Approximate values: calculated results with some random noise added.

The table lists the approximate DFT-r2SCAN shift in band alignment of In0.5Al0.5P with respect to In0.5Ga0.5P for Sb in place of P at the interface of In0.5Al0.5P on In0.5Ga0.5P(001) (1.55×10¹⁴ per cm²) as about 0.00 eV.
Within the approximate DFT-r2SCAN approximation, the band offset shift (Ge − Si) for substitutional Pb on Ge or Si sites at the Ge/Si(001) interface (1.69×10¹⁴ per cm²) takes the value about -0.03 eV.
Method: approximate DFT-r2SCAN; property: shift in band alignment of In0.5Al0.5As with respect to In0.5Ga0.5As; structure: Bi_As at the In0.5Al0.5As/In0.5Ga0.5As(001) interface (1.44×10¹⁴ per cm²); value: 0.0 eV.
For the shift in band alignment of Al0.5Ga0.5As with respect to GaAs for substitutional Sc on the Al or Ga site at the Al0.5Ga0.5As/GaAs(001) heterointerface (0.78×10¹⁴ per cm²), the approximate DFT-r2SCAN value is 0.02 eV.
